Surrogate-model predictions

tetragonal NbTe4(100) grown on α-ThSiO4(100) was studied in ML-estimated r2SCAN+rVV10 (remark: this method failed a lab check: work of separation), where its work of separation equals 0.54 J/m². tetragonal Ti5Se4(110) grown on hexagonal YGa2(10-11) was studied in ML-estimated r2SCAN+rVV10, where its work of separation equals 1.22 J/m². P63/mmc Ru2B3(10-12) on P42/mnm TiO2(100) was studied in ML-estimated r2SCAN+rVV10 (remark: this method failed a lab check: work of separation), where its work of separation equals 1.72 J/m². Within ML-estimated r2SCAN+rVV10, β-YSF(0001) grown on trigonal MgI2(0001) is found to have a work of separation of 0.26 J/m². cubic V3Si(110) grown on rhombohedral AgScO2(01-12) was studied in ML-estimated r2SCAN+rVV10 (remark: this method failed a lab check: work of separation), where its work of separation equals 3.01 J/m². the YVO4(100) (zircon type)/Sr(001) interface was studied in ML-estimated r2SCAN+rVV10 (remark: this method failed a lab check: a work of adhesion's change between two substrates), where its work of separation equals 1.1 J/m². tetragonal ZrSiSe(001) grown on tetragonal PrOI(001) was studied in ML-estimated r2SCAN+rVV10 (remark: this method failed a lab check: work of separation), where its work of separation equals 0.22 J/m². Within ML-estimated r2SCAN+rVV10, the CeO2(110) (fluorite type)/Pt(111) interface (remark: this method failed a lab check: a work of adhesion's change between two substrates) is found to have a work of separation of 1.27 J/m².